These calculated values have been blurred a little, so none is exact

Task: estimate the approximate r2SCAN result for Fe migration by the interstitial mechanism in HfO2 (P21/c) (monoclinic, charge 0, unpaired electrons: 2).
Answer: diffusion barrier (within the (1 0 0) plane) 2.28 eV

Q: What does approximate r2SCAN give for substitutional Mn on the Ni sublattice diffusing with a Ni vacancy in NiSi2 (Fm-3m) (fluorite-type) (remark: The final single points moved r2SCAN's barrier by +0.35 eV, so it depends on the k-points, or on which electronic state a run finds; In r2SCAN the search met a form with two or more host atoms on other elements' sites, 1.5 eV under the path's top; The r2SCAN search in 96 sites also met a path whose top is at only about 3.0 eV)?
A: The migration barrier (in all three dimensions) is 3.06 eV.